Estimates for ideal, clean interfaces

Fddd TiSi2(001) on Pa-3 PdAs2(111)
functional: ML-predicted r2SCAN+rVV10
work of separation (WoS): 2.8 J/m²

tetragonal ZrAl3 (101)/cubic Au (111)
functional: ML-predicted r2SCAN+rVV10
work of separation (WoS): 3.1 J/m²